Surrogate-model predictions

Q: What does surrogate r2SCAN+rVV10 give for hexagonal MnAs(10-10) on top of L21 Co2FeAl(110)?
A: The work of separation is 2.4 J/m².

Q: What does surrogate r2SCAN+rVV10 give for orthorhombic YSi(010) on top of cubic TiN(100)?
A: The work of separation is 1.5 J/m².

Task: estimate the surrogate r2SCAN+rVV10 result for orthorhombic Pt3Ge2(100) on top of rock-salt KI(110) (remark: this method failed a lab check: work of separation).
Answer: work of separation 0.7 J/m²

Task: estimate the surrogate r2SCAN+rVV10 result for fluorite-type PtIn2(111) on top of NiAs-type RhTe(10-11).
Answer: work of separation 1.7 J/m²

Task: estimate the surrogate r2SCAN+rVV10 result for MAX-phase Ti2GaN(0001) on top of cubic RuAl(100).
Answer: work of separation 6.1 J/m²

Q: What does surrogate r2SCAN+rVV10 give for C2/m Pt3Si(11-1) on Pm-3m ZrIr3(100)?
A: The work of separation is 4.5 J/m².

Q: What does surrogate r2SCAN+rVV10 give for orthorhombic Sr2SnS4(100) on top of tetragonal CuInSe2(110)?
A: The work of separation is 0.5 J/m².

Q: What does surrogate r2SCAN+rVV10 give for cubic LaNi2(110) on top of bcc Nb(110)?
A: The work of separation is 3.3 J/m².

Task: estimate the surrogate r2SCAN+rVV10 result for Sc(0001) on TaN-ended Ta2N(−12−11) (ε-Fe2N structure) (remark: this method has passed no lab check, and failed one on pairs that react).
Answer: work of separation 3.7 J/m²

Task: estimate the surrogate r2SCAN+rVV10 result for P-3m1 La2O3(0001) on Pnma SrGd2O4(001).
Answer: work of separation 1.2 J/m²

Q: What does surrogate r2SCAN+rVV10 give for tetragonal TiAl(110) on top of hexagonal ZrB2(0001)?
A: The work of separation is 5.3 J/m².

Q: What does surrogate r2SCAN+rVV10 give for tetragonal Ta2B(001) on top of cubic SrPd2(110)?
A: The work of separation is 3.5 J/m².

Task: estimate the surrogate r2SCAN+rVV10 result for hexagonal TiSe(10-10) on top of cubic ZrN(100).
Answer: work of separation 0.9 J/m²

Q: What does surrogate r2SCAN+rVV10 give for Pb(111) on SrVO3(110) (cubic perovskite structure) (remark: this method has passed no lab check, and failed one on pairs that react)?
A: The work of separation is 0.5 J/m².

Q: What does surrogate r2SCAN+rVV10 give for I4/mcm CuAl2(110) on P4/mmm PdHg(110)?
A: The work of separation is 2.5 J/m².

Task: estimate the surrogate r2SCAN+rVV10 result for Fd-3m Ge(100) on P63/mmc YSF(10-10).
Answer: work of separation 0.7 J/m²

Q: What does surrogate r2SCAN+rVV10 give for rutile RuO2(100) on top of orthorhombic Cr3C2(101)?
A: The work of separation is 3.5 J/m².

Q: What does surrogate r2SCAN+rVV10 give for monoclinic Ir4Si5(001) on top of orthorhombic Y3Ge5(011)?
A: The work of separation is 2.6 J/m².

Q: What does surrogate r2SCAN+rVV10 give for I4/mmm NbGa3(101) on I-42d CaGeN2(110) (remark: this method failed a lab check: work of separation)?
A: The work of separation is 2 J/m².

Task: estimate the surrogate r2SCAN+rVV10 result for P63mc ZnO(11-20) on Fm-3m K2Te(111).
Answer: work of separation 0.5 J/m²

Task: estimate the surrogate r2SCAN+rVV10 result for orthorhombic Au2O3(110) on top of hexagonal BN(0001).
Answer: work of separation 0.6 J/m²

Q: What does surrogate r2SCAN+rVV10 give for Cmcm ScGe2(021) on Pm-3m TiRu(111)?
A: The work of separation is 4.1 J/m².

Task: estimate the surrogate r2SCAN+rVV10 result for Ni(001) on Ga-ended Ti2GaC(0001) (211 MAX structure) (remark: this method has passed no lab check, and failed one on pairs that react).
Answer: work of separation 4.4 J/m²

Q: What does surrogate r2SCAN+rVV10 give for Fm-3m LaS(100) on I4/m Ti5Se4(110)?
A: The work of separation is 1 J/m².